Estimates for ideal, clean interfaces

formula & theory & remark & work of separation [J/m²] \\
\hline
SrPd$_5$(10$\bar{1}$0) [P6/mmm] covered by Cu(100) [Fm$\bar{3}$m] & ML-r2SCAN+rVV10 & - & 3.36 \\
NdCd(100) [Pm$\bar{3}$m] covered by PdTe(10$\bar{1}$0) [P6$_3$/mmc] & ML-r2SCAN+rVV10 & - & 2.64 \\
Y$_2$SiO$_5$(11$\bar{1}$) [C2/c] covered by Mg(10$\bar{1}$0) [P6$_3$/mmc] & ML-r2SCAN+rVV10 & this method failed a lab check: work of separation & 0.91 \\
TaN(10$\bar{1}$0) [P$\bar{6}$m2] covered by WC(10$\bar{1}$0) [P$\bar{6}$m2] & ML-r2SCAN+rVV10 & - & 3.21 \\
InAs(111)A [F$\bar{4}$3m] covered by MgAl$_2$C$_2$(0001) [P$\bar{3}$m1] & ML-r2SCAN+rVV10 & - & 0.67 \\
LiCl(100) [Fm$\bar{3}$m] covered by Sr$_4$P$_2$O(001) [I4/mmm] & ML-r2SCAN+rVV10 & - & 0.46 \\
interface between Ta(110) and Nb$_2$C(0001) (anti-CdI2 structure) & ML-r2SCAN+rVV10 & this method has passed no lab check, and failed one on pairs that react & 5.44 \\
YbIn(100) [Pm$\bar{3}$m] covered by Pt(111) [Fm$\bar{3}$m] & ML-r2SCAN+rVV10 & - & 3.73 \\
TiC(100) [Fm$\bar{3}$m] covered by CrO$_2$(110) [P4$_2$/mnm] & ML-r2SCAN+rVV10 & - & 3.02 \\
NbSe$_3$(001) [P2$_1$/m] covered by Co$_2$Si(100) [Pnma] & ML-r2SCAN+rVV10 & - & 2.47 \\
GaSe(0001) [P$\bar{6}$m2] covered by MoP$_2$(010) [Cmc2$_1$] & ML-r2SCAN+rVV10 & this method failed a lab check: work of separation & 0.27 \\
interface between TiN(001) and Sn-terminated CaSnO$_3$(010) (orthorhombic perovskite structure) & ML-r2SCAN+rVV10 & this method failed a lab check: a work of adhesion's change between two substrates & 2.25 \\
Ag(111) [Fm$\bar{3}$m] covered by Ti$_9$Se$_2$(100) [Pbam] & ML-r2SCAN+rVV10 & - & 2.77 \\
Fm-3m TaN(100) on P4/mmm MnAl(001) & ML-r2SCAN+rVV10 & - & 3.17 \\
R-3m PdCoO2(0001) on R-3m Ba3P2O8(0001) & ML-r2SCAN+rVV10 & this method failed a lab check: work of separation & 1.07 \\
Sr$_3$Ti$_2$O$_7$(001) [I4/mmm] covered by Ir$_3$Si(101) [I4/mcm] & ML-r2SCAN+rVV10 & this method failed a lab check: work of separation & 1.12 \\